ML-r²SCAN predicts that In10Mg5Sb4Sn5 (Cmmm) has a Drude plasma energy ħΩ_p of 4.17 eV.

ML-r²SCAN predicts that Al7Nb6Sc16 (Fm-3m) has a Drude plasma energy ħΩ_p of 1.50 eV.

ML-r²SCAN gives Ag4Mg3Sn2 (P-3m1) a Drude plasma energy ħΩ_p of 5.69 eV.

ML-r2SCAN, from the Fermi surface predicts that Al3Au3LaMn (Amm2) has a mean plasma frequency of 3.18 eV.

ML-r2SCAN, from the Fermi surface predicts that Ga2LiNi4O9 (P4) has a mean plasma frequency of 0.68 eV.

ML-r²SCAN gives Sr4ScGa10PtAu2 (Fmmm) a Drude plasma energy ħΩ_p of 3.27 eV.

ML-r²SCAN predicts that AuPd2SiTe4 (Amm2) has a Drude plasma energy ħΩ_p of 3.25 eV.

ML-r²SCAN predicts that Ba2PdSi (Amm2) has a Drude plasma energy ħΩ_p of 2.11 eV.

ML-r²SCAN gives AuSnV6 (Pm-3) a Drude plasma energy ħΩ_p of 1.61 eV.

ML-r²SCAN predicts that Sr3Mg2 (P4/mmm) has a Drude plasma energy ħΩ_p of 3.70 eV.

ML-r²SCAN gives Ga2Mg2Rh5Sc (P4/mmm) a Drude plasma energy ħΩ_p of 4.75 eV.

ML-r²SCAN predicts that FeHf6Zr2 (P-62m) has a Drude plasma energy ħΩ_p of 3.13 eV.

ML-r²SCAN predicts that ordered Pd2Ga0.5In0.5 (Pnma) has a Drude plasma energy ħΩ_p of 4.94 eV.

ML-r²SCAN predicts that Cu3V3Zr2 (Cmcm) has a Drude plasma energy ħΩ_p of 2.17 eV.

ML-r²SCAN gives Ti4Zn3In4Co4N2 (Cmm2) a plasma energy ħω_p (r2SCAN) of 1.85 eV.

ML-r2SCAN+U gives Sr4V3O10 (Immm) a Drude plasma energy ħΩ_p of 2.03 eV.

ML-r²SCAN gives Ca2RhIr3Sn4 (P-4m2) a Drude plasma energy ħΩ_p of 3.65 eV.

ML-r²SCAN predicts that Au2Co2Cu3Ir2Pt3 (I-42m) has a Drude plasma energy ħΩ_p of 3.96 eV.

ML-r2SCAN+rVV10 gives PtRhSe4 (C2/m) a Drude plasma energy ħΩ_p of 3.89 eV.

ML-r²SCAN gives DyFe2P2 (I4/mmm) a Drude plasma energy ħΩ_p of 3.09 eV.

ML-r²SCAN predicts that HfNb8P12 (Immm) has a Drude plasma energy ħΩ_p of 3.58 eV.

ML-r²SCAN predicts that CdIrNi2Si2 (P4mm) has a Drude plasma energy ħΩ_p of 4.52 eV.

ML-r²SCAN gives As4Ca5Ge2Sc15Te12 (I4mm) a Drude plasma energy ħΩ_p of 2.31 eV.

ML-r²SCAN predicts that In5Ni3Sc5 (Pmma) has a Drude plasma energy ħΩ_p of 2.93 eV.